Machine-learning estimates, not calculations

Within estimated hybrid DFT (HSE06), N at an interstitial site paired with K at an interstitial site in m-hafnium oxide is found to have an association energy for neutral pair from neutral constituents (energy cost of separating the pair) of 3.6 eV.
Lu replacing Ga paired with C replacing N in wurtzite gallium nitride was studied in ML-estimated hybrid DFT (HSE06), where its association energy for Fermi energy at the valence band edge (energy cost of separating the pair) equals 0.74 eV.
Interstitial N diffusion in zircon-type ZrSiO4 (singly negative) was studied in ML-hybrid DFT (HSE06), where its migration barrier equals 1.48 eV.
Cr at an interstitial site paired with S replacing As in zinc-blende gallium arsenide was studied in ML-predicted hybrid DFT (HSE06), where its association energy for Fermi energy at the conduction band edge (energy cost of separating the pair) equals 0.35 eV.
Within ML-estimated hybrid DFT (HSE06), La on Ga's site next to N on O's site in beta-Ga2O3 (space group C2/m) is found to have an association energy for Fermi level at the host's own trapped hole's level (energy cost of separating the pair) of -0.62 eV.
Interstitial O paired with Fe at an interstitial site in monoclinic zirconia (space group P21/c) was studied in estimated hybrid DFT (HSE06) (remark: shallow levels aren't counted), where its double donor level (+1/+2) above Ev equals 1.72 eV.
Within ML-hybrid DFT (HSE06), Re replacing Mo paired with Nb replacing Mo in molybdenite (molybdenum disulfide) (space group P63/mmc) is found to have an association energy for (Nb_Mo-Re_Mo)^-1 formed from Nb_Mo^-1 + Re_Mo^0 (energy cost of separating the pair) of -0.07 eV.
Sc replacing Al paired with C replacing Al in α-alumina was studied in estimated hybrid DFT (HSE06), where its association energy for (C_Al-Sc_Al)^-3 formed from C_Al^-3 + Sc_Al^0 (energy cost of separating the pair) equals 0.71 eV.
Within ML-predicted hybrid DFT (HSE06), Mn replacing Hf paired with C replacing Hf in HfZrO4 (HZO) (space group Pc) (ordered mixed crystal) (remark: shallow levels aren't counted) is found to have a transition level (+3/+5) above Ev of 0.29 eV.
Within ML-hybrid DFT (HSE06), vacancy-assisted diffusion of substitutional Ta on Si sites in 3C-silicon carbide (triply positive) is found to have a migration barrier of 6.16 eV.
Within ML-hybrid DFT (HSE06), Ti replacing Si paired with Be replacing Si in beta-silicon nitride (space group P63/m) is found to have an association energy for neutral pair from neutral constituents (energy cost of separating the pair) of 0.4 eV.
Within estimated hybrid DFT (HSE06), Ag on Si's site next to Mg on Si's site in diamond cubic Si (space group Fd-3m) is found to have an association energy for (Ag_Si-Mg_Si)^0 formed from Ag_Si^0 + Mg_Si^0 (energy cost of separating the pair) of 2.11 eV.